Calculated results with some random noise added

Within approximate HSE06 hybrid DFT, Al on Si's site next to Cl on C's site in 4H-SiC in P63mc is found to have a transition level ε(0/-) measured from the VBM of 3.52 eV. Within approximate HSE06 hybrid DFT, Mg substituting for Hf next to S substituting for O in monoclinic HfO2 in P21/c is found to have a transition level ε(2+/0) measured from the VBM of 3.04 eV.